Surrogate-model predictions

compound  functional  remark  result
rutile IrO2(100)/hexagonal AlB2(0001) junction  estimated r2SCAN+rVV10  -  separation work 6 J/m²
tetragonal ZnP2(001)/orthorhombic Rb2S3(100) junction  estimated r2SCAN+rVV10  -  separation work 0.5 J/m²
Ni(001) on top of CdF2(111) (fluorite type)  estimated r2SCAN+rVV10  this method failed a lab check: a work of adhesion's change between two substrates  ideal work of separation (W_sep) 1 J/m²
sulvanite-type Cu3VSe4(100)/cubic MgSe(100) junction  estimated r2SCAN+rVV10  -  separation work 0.8 J/m²
Mo(110) on top of KMgF3(110) (cubic perovskite type)  estimated r2SCAN+rVV10  this method failed a lab check: a work of adhesion's change between two substrates  ideal work of separation (W_sep) 0.7 J/m²
Cd(0001) on top of BaF2(111) (fluorite type)  estimated r2SCAN+rVV10  this method failed a lab check: a work of adhesion's change between two substrates  ideal work of separation (W_sep) 0.4 J/m²
rhombohedral BaTiF6(11-20)/cubic RuSi(100) junction  estimated r2SCAN+rVV10  -  separation work 0.5 J/m²
B27-TiB(001)/orthorhombic Co2Si(001) junction  estimated r2SCAN+rVV10  -  separation work 4.7 J/m²
Ba(110) on top of Al-terminated AlB2(0001) (aluminium diboride type)  estimated r2SCAN+rVV10  this method has passed no lab check, and failed one on pairs that react  ideal work of separation (W_sep) 1.5 J/m²
hexagonal Ru(0001)/stannite Cu2CdGeTe4(110) junction  estimated r2SCAN+rVV10  this method failed a lab check: work of separation  separation work 2.4 J/m²
monoclinic Pd7Se2(10-1)/antiperovskite K3AuO(110) junction  estimated r2SCAN+rVV10  this method failed a lab check: work of separation  separation work 1 J/m²
β-Mn-type Mo3Al2C(100)/tetragonal HgCdTe2(100) [zincblende (110)] junction  estimated r2SCAN+rVV10  this method failed a lab check: work of separation  separation work 1.8 J/m²
fcc Au(111)/orthorhombic NbB(010) junction  estimated r2SCAN+rVV10  -  separation work 3.6 J/m²
Pb(111) on SrSnO3(001) (orthorhombic perovskite structure)  estimated r2SCAN+rVV10  this method failed a lab check: a work of adhesion's change between two substrates  ideal work of separation (W_sep) 0.9 J/m²
zircon-type ZrSiO4(110)/PbFCl-type NdOCl(001) junction  estimated r2SCAN+rVV10  -  separation work 0.5 J/m²
I-42d MgSiAs2(110) on I4/mmm Na2HgO2(001)  estimated r2SCAN+rVV10  -  separation work 0.5 J/m²
Cr(110) on HfSiO4(101) (zircon structure)  estimated r2SCAN+rVV10  this method failed a lab check: a work of adhesion's change between two substrates  ideal work of separation (W_sep) 1.6 J/m²
R-3m RbDyO2(0001) on Pa-3 ZnSe2(110)  estimated r2SCAN+rVV10  -  separation work 0.4 J/m²
CrB-type TaB(001)/fcc Rh(111) junction  estimated r2SCAN+rVV10  -  separation work 5.2 J/m²
P-62m Pd2Si(0001) on R-3m KLaO2(0001)  estimated r2SCAN+rVV10  this method failed a lab check: work of separation  separation work 0.5 J/m²
tetragonal Hf3Ge2(110)/AlB2-type YSi2(11-20) junction  estimated r2SCAN+rVV10  -  separation work 2.6 J/m²
CsCl-type NdZn(110)/tetragonal CdZnTe2(100) [zincblende (110)] junction  estimated r2SCAN+rVV10  this method failed a lab check: work of separation  separation work 1.4 J/m²
Fm-3m SrTe(100) on F-43m AlSb(110)  estimated r2SCAN+rVV10  -  separation work 0.3 J/m²
MoSi2-type TaNi2(110)/rhombohedral CdCl2(0001) junction  estimated r2SCAN+rVV10  this method failed a lab check: work of separation  separation work 0.4 J/m²